Formula, Space group, Case, Functional, Remark, Result
CsSnSb, Pnma, "Cs_Sn + Sn_Cs antisite pair, charge: 0", ML-r2SCAN, -, energy to exchange two nearby atoms 1.29 eV
a-B₀.₅₂Si₀.₄₈O₁.₀₀₁N₀.₄₉₃, -, -, ML-r2SCAN, a learned potential made the glass, static dielectric constant 4.41
LiCaLuMg₃N₄(112) slab, Cmm2, from the bulk band edges, ML-r2SCAN, -, ionization potential 3.34 eV
U₂NpO₆, P3̄m1, -, ML-r2SCAN+U, -, predicted band gap 0.51 eV
Ba₃Mg₂Zn₉Sb₄Pd₁₄(201) slab, P4/mbm, -, ML-r2SCAN, -, surface energy 0.91 J/m²
C₁₆H₁₄Cl₂Mo₂Se₆O₅, P1̄, -, ML-r2SCAN+rVV10, -, hole mass 7.0 m_e
Fm-3m LaS(100) on Cmcm TaB(001), -, -, ML-r2SCAN+rVV10, this method failed a lab check, work of separation 2.10 J/m²
Fe₂Ni₅(210) slab, P4/mmm, -, ML-r2SCAN, -, work function 4.62 eV
AgScS₂, P2₁2₁2, "neutral S vacancy (V_S), S-rich", ML-r2SCAN+rVV10, -, defect formation energy 2.42 eV
Ni₇₇Zr₁₅C₈ amorphous alloy, -, -, ML-r2SCAN, a learned potential made the glass, density 8.42 g/cm³
amorphous Ta48Si29Mg18Ti5 oxide, -, -, ML-r2SCAN, a learned potential made the glass, formation energy -2.95 eV/atom
In2AlN3, Cmc21, "(100) surface, from the bulk band edges", ML-r2SCAN, -, ionization potential 5.52 eV
K₆Tl₄Zn₃In₆S₁₇, Cm, "neutral Zn vacancy (V_Zn), Zn-rich", ML-r2SCAN, -, defect formation energy 3.13 eV
Hf₂MnAl₃, P6₃/mmc, -, ML-r2SCAN, -, bulk modulus 121 GPa
Y8BTe3S4, R-3m, -, ML-r2SCAN, -, plasma frequency 2.78 eV
LiAsI₄, Imma, -, ML-r2SCAN+U, -, hole mass 1.18 m_e
TaV₂FeNi₈Mo, I4mm, -, ML-r2SCAN, -, bulk modulus 226 GPa
Pb₂MnSbO₈, P1, -, ML-r2SCAN, -, energy of formation -1.40 eV per atom
Rh₃TiP, I4/mcm, -, ML-r2SCAN, -, bulk modulus 234 GPa
Ti₃Ru₄Ta, R3̄m, -, ML-r2SCAN, -, bulk modulus 242 GPa
CdIn₄As₄S, R3m, Zr substitutional on S (Zr_S), ML-HSE06, further charges may be stable, transition level above valence band (+1/0) 0.24 eV
largely disordered La/a-Al₂O₃ gate stack, -, -, ML-r2SCAN, a learned potential made the glass, unrelaxed work of separation 3.67 J/m²
dysprosium (Dy), P6₃/mmc, (101̄0) face, ML-r2SCAN, -, work function 3.28 eV
Bi₂TeSe₅, Cmcm, "neutral Te vacancy (V_Te), Te-rich", ML-r2SCAN+rVV10, -, defect formation energy 1.17 eV
"rhombohedral Al₂O₃(0001)/rhombohedral KPrS₂(0001) heterojunction, coincidence cell 2", -, -, ML-r2SCAN+rVV10 with HSE06 band edges, 4f levels left out, valence offset (film less substrate) -2.27 eV
V3Ir on N-terminated diamond(110), -, -, ML-r2SCAN, -, interface energy 4.83 J/m²
film of a-Tm₀.₈Ga₀.₂O₁.₅ on MoTe₂ monolayer, -, -, ML-r2SCAN with hybrid band edges, a learned potential made the glass; this method failed a lab check; 4f levels left out, electron barrier 2.24 eV
lanthanum rhodate (LaRhO₃), Pnma, F substitutional on O (F_O), ML-HSE06, further charges may be stable, transition level above valence band (+1/0) 1.54 eV
cubic CdSe(100)/cubic PbS(100) heterojunction, -, -, ML-r2SCAN+rVV10 with HSE06 band edges, -, valence offset (film less substrate) -0.79 eV
FeCoSb₆O₁₂, R3̄, -, ML-r2SCAN+U, -, electronic permittivity 5.14
GaSe monolayer/Cr(110), -, -, ML-r2SCAN+rVV10 with HSE06 band edges, this method failed a lab check, electron barrier 0.93 eV
Ba3La6InGa3Se16, C2/c, -, ML-r2SCAN, -, electronic permittivity by r2SCAN 7.14